These calculated values have been blurred a little, so none is exact.

[approximate HSE06] The migration barrier (along [0 1 0]) for migration of the Ta interstitial in orthorhombic F3Y (2+ charge state, unpaired electrons: 1) is 1.5 eV.
We report the approximate r2SCAN migration barrier (in all three dimensions) for Ni migration by the interstitial mechanism in In2O3 (Ia-3, bixbyite, charge +2, unpaired electrons: 2) as 1.06 eV.
Here the migration barrier (along [1 0 0]) for migration of the Zn interstitial in ordered ferroelectric HfO4Zr (2+ charge state) is given by approximate r2SCAN as 1.58 eV.
If you need the migration barrier (within the (0 0 1) plane) for O migration by the interstitial mechanism in InGaAs2 (P-4m2, ordered zinc-blende, charge 0), approximate HSE06 gives 1.64 eV.
Approximate HSE06 predicts the migration barrier (in all three dimensions) for migration of the O interstitial in fluorite-type CaF2 (neutral charge state) to be about 1.02 eV.
Within the approximate r2SCAN approximation, the migration barrier (within the (0 0 1) plane) for migration of the Ge interstitial in wurtzite BeO (neutral charge state) takes the value 0.9 eV.
For the migration barrier (in all three dimensions) for migration of the Zr interstitial in anatase O2Ti (4+ charge state), the approximate HSE06 value is about 1.73 eV.
What does approximate r2SCAN give for the migration barrier (in all three dimensions) of migration of the C interstitial in garnet Al5O12Y3 (4+ charge state)? 2.35 eV.
